Estimated by a model fitted to DFT

ML-estimated r2SCAN+rVV10 gives a fcc Au(111)/orthorhombic SiSe₂(110) stack (remark: this method failed a lab check: work of separation) a work of separation of 0.36 J/m².
ML-estimated r2SCAN+rVV10 predicts that an α-Ta(110)/tetragonal Ba₄Sb₂O(101) stack (remark: this method failed a lab check: work of separation) has a work of separation of 1.36 J/m².
ML-estimated r2SCAN+rVV10 predicts that a CsCl-type PrHg(111)/α-Ti₃AlC₂(0001) stack has a work of separation of 2.77 J/m².
ML-estimated r2SCAN+rVV10 predicts that P-3m1 Ni2In3(0001) on R-3m Sb2Te2Se(0001) (remark: this method failed a lab check: work of separation) has a work of separation of 0.6 J/m².
ML-estimated r2SCAN+rVV10 gives a TiSi₂(021) (Cmcm)/cubic CoGa(110) stack a work of separation of 2.77 J/m².
ML-estimated r2SCAN+rVV10 gives a cubic La(110)/TaN(101̄1) (P6̄2m) stack a work of separation of 3 J/m².
ML-estimated r2SCAN+rVV10 predicts that a cubic LaH₂(110)/tetragonal PbTiO₃(100) stack (remark: this method failed a lab check: work of separation) has a work of separation of 2.1 J/m².
ML-estimated r2SCAN+rVV10 predicts that P42/mnm MoO2(100) on P-62m TaN(11-20) has a work of separation of 0.64 J/m².
ML-estimated r2SCAN+rVV10 gives a MAX-phase Ti₂GaN(0001)/SiC(110) (F4̄3m) stack (remark: this method failed a lab check: work of separation) a work of separation of 4.46 J/m².
ML-estimated r2SCAN+rVV10 predicts that P-3m1 Ag2F(10-10) on I-42d AgAlSe2(101) (remark: this method failed a lab check: work of separation) has a work of separation of 1.12 J/m².
ML-estimated r2SCAN+rVV10 predicts that Fm-3m Au(111) on P-31m Li2ZrF6(10-11) (remark: this method failed a lab check: work of separation) has a work of separation of 0.26 J/m².
ML-estimated r2SCAN+rVV10 gives a L21 Co₂FeAl(111)/fcc Cu(100) stack a work of separation of 3.49 J/m².